Estimated by a model fitted to DFT

compound & symmetry & case & theory & remark & result \\
\hline
4H-SiC & P63mc & cobalt substituting for carbon next to a Sc_Si substitution & ML-HSE06 & - & pair binding energy for a Fermi level at mid-gap 0.83 eV \\
HfZrO4 & Pc & Sr_Hf-W_Hf pair, an ordered alloy & ML-HSE06 & - & defect-pair binding energy for Sr_Hf(-2) + W_Hf(+1) → Sr_Hf–W_Hf(-1) 0.55 eV \\
β-Ga2O3 & - & Si_Ga-C_i complex & surrogate HSE06 & shallow levels aren't counted & +3/+2 level below the conduction band minimum 2.05 eV \\
monoclinic HfO2 & P21/c & substitutional As on the O sublattice paired with Sn in place of one Hf atom & ML-estimated HSE06 & shallow levels aren't counted & transition level below conduction band (+5/+3) 4.06 eV \\
wurtzite ZnO & P63mc & 1NN complex of a single Mn interstitial with substitutional Hf on the Zn site & ML-HSE06 & - & neutral-state association energy 0.45 eV \\
SiO2 & P3221 & interstitial Fe diffusion, α-quartz, charge 0 & ML-estimated r2SCAN & - & migration barrier 0.3 eV \\
diamond cubic Si & Fd-3m & C on Si's site next to interstitial vanadium (V, which isn't a vacancy) & estimated HSE06 hybrid DFT & - & pair binding energy (> 0 is attractive) for neutral defects 0.26 eV \\
monoclinic ZrO2 & - & Sc substituting for Zr next to an extra, interstitial Cu atom & estimated HSE06 & shallow levels aren't counted & thermodynamic +2/+1 level above the valence band 0.68 eV \\